Formula; Space group; Case; Method; Result
Sr15La3Cu3Au5N8; Cmmm; -; ML-PBEsol; compression modulus 53 GPa
ZnSn6Ge7Te14; R3; (01-12) facet; ML-r2SCAN+rVV10; surface energy σ 0.37 J m-2
GaCr3S6; I41/amd; temperature: 300; ML-r2SCAN+rVV10; r2SCAN-BTE orientationally averaged lattice thermal conductivity at 300 K in the isotopically pure limit 16.2 W m⁻¹ K⁻¹
cubic BN(100)/cubic TiS2(100) junction; -; -; ML-r2SCAN+rVV10 with HSE06 band edges; valence band offset of BN with respect to TiS2 -1.11 eV